Estimated by a model fitted to DFT

With ML-r²SCAN+rVV10, we obtain for TiGe2(111) [Fddd] covered by NiB(111) [Cmcm] a work of separation of 2.12 J/m². Calculations on Pm-3m HoTl(100) on Fm-3m PtIn2(110) with ML-r²SCAN+rVV10 yield a work of separation of 2.57 J/m². Calculations on Ru(10-10) [P63/mmc] covered by PtSn(10-10) [P63/mmc] with ML-r²SCAN+rVV10 yield a work of separation of 3.36 J/m². With ML-r²SCAN+rVV10, we obtain for P-3m1 SrMg2Sb2(10-11) on Cmce BaSiN2(010) a work of separation of 0.63 J/m².